Surrogate-model predictions

With surrogate HSE06, we obtain for the nearest-neighbour configuration of substitutional Bi on the Ge site and the O interstitial in diamond-cubic Ge (Fd-3m) a binding energy of the neutral pair of 0.01 eV.
With ML-HSE06, we obtain for a nearest-neighbor pair of a N_C substitution and Ga in place of one C atom in 4H-SiC (P63mc) a stabilization energy of the pair in Ga_C(-1) + N_C(+1) → Ga_C–N_C(0) of 0.72 eV.
With surrogate HSE06, we obtain for Ga substituting for O paired with Li at a site normally held by Mg at nearest-neighbour distance in MgO (Fm-3m) a reaction energy gain for Ga_O(+3) + Li_Mg(-1) → Ga_O–Li_Mg(+2) of 2.31 eV.
With surrogate HSE06, we obtain for As on O's site next to Mo on Ga's site in β-Ga2O3 (remark: shallow levels aren't counted) an energy of the +6/+5 transition above the valence band top of 0.68 eV.
With estimated HSE06, we obtain for Se replacing an O atom paired with the O vacancy in θ-Al2O3 (remark: shallow levels aren't counted) a thermodynamic charge transition level (+2/0) from the valence band of 3.45 eV.
With ML-predicted HSE06, we obtain for a nearest-neighbor pair of an extra, interstitial K atom and an extra, interstitial Cu atom in α-quartz SiO2 a binding energy (positive if they attract) (Cu_i(-1) + K_i(-1) → Cu_i–K_i(-2)) of 0.01 eV.
Calculations on Br on interstitial sites carrying total charge +1 in BAs (F-43m) (zinc-blende) with surrogate r2SCAN yield a hopping barrier for long-range diffusion of 1.82 eV.
With ML-estimated HSE06, we obtain for the Ca_Hf-Lu_Hf complex in HfO2 (Pca21) (remark: shallow levels aren't counted) a position of the +1/0 level above the VBM of 0.61 eV.
With ML-estimated HSE06, we obtain for S substituting for O adjacent to Mg on the Al sublattice in rhombohedral LaAlO3 a binding energy (positive if they attract) (Mg_Al(-1) + S_O(0) → Mg_Al–S_O(-1)) of 0.1 eV.
With ML-HSE06, we obtain for F at an interstitial site adjacent to a single Mg atom replacing Zn in wurtzite ZnO (remark: shallow levels aren't counted) a CBM-referenced depth of ε(+1/0) of 2.33 eV.
Calculations on interstitial Cd atoms carrying total charge 0 in Y3Al5O12 (Ia-3d) (garnet) with ML-r2SCAN yield a migration barrier of 0.53 eV.
Calculations on interstitial Cl next to interstitial Ni in Si-I with ML-HSE06 (remark: shallow levels aren't counted) yield a transition level above valence band (+1/0) of 1.02 eV.
Calculations on Ru migration by the interstitial mechanism in ZrO2 (P42/nmc) (tetragonal, charge +1) with ML-predicted r2SCAN yield a migration barrier of 2.23 eV.
Calculations on a complex of O at a S site and S on the Mo site in bulk 2H-MoS2 with surrogate HSE06 yield a charge-neutral pair binding energy of 0.39 eV.
Calculations on C at a site normally held by Be adjacent to Br occupying one O site in wurtzite BeO with estimated HSE06 (remark: shallow levels aren't counted) yield a transition level above valence band (-3/-5) of 9.19 eV.
With ML-predicted r2SCAN, we obtain for diffusing Br interstitials with charge -1 in GeO2 (P42/mnm) (rutile) a rate-limiting migration barrier of 0.4 eV.
With surrogate HSE06, we obtain for Cl on N's site next to interstitial N in wurtzite GaN (remark: shallow levels aren't counted) a CBM-referenced depth of ε(+3/+1) of 2.94 eV.
Calculations on C on interstitial sites carrying total charge +4 in CdTe (zinc-blende) with ML-estimated HSE06 yield a rate-limiting migration barrier of 1.37 eV.
With estimated HSE06, we obtain for Y occupying one W site immediately neighbouring As on the W sublattice in bulk 2H-WS2 a binding energy for E_F pinned at the valence band's top of 0.6 eV.
With ML-predicted HSE06, we obtain for the nearest-neighbour pair of Sc occupying one Y site and Ca substituting for Y in cubic Y2O3 (Ia-3) a E_B (neutral) of 0.32 eV.
Calculations on Ga on Si's site next to Ga on Si's site in HfSiO4 (I41/amd) with ML-estimated HSE06 yield a defect-pair binding energy for Ga_Si(-1) + Ga_Si(-1) → Ga_Si–Ga_Si(-2) of -0.36 eV.
Calculations on Sb_i [+3] in CaF2 (fluorite-type) with surrogate r2SCAN yield an activation energy for migration of 2.13 eV.
With surrogate HSE06, we obtain for Zn on Al's site next to interstitial Cr in wurtzite AlN (remark: shallow levels aren't counted) a ε(+1/0) referenced to the valence band edge of 2.61 eV.
With ML-HSE06, we obtain for the first-neighbour pair formed by Ge substituting for Zr and the Mo_Si substitutional defect in zircon, ZrSiO4 an energy released by the reaction Ge_Zr(-2) + Mo_Si(0) → Ge_Zr–Mo_Si(-2) of 0.74 eV.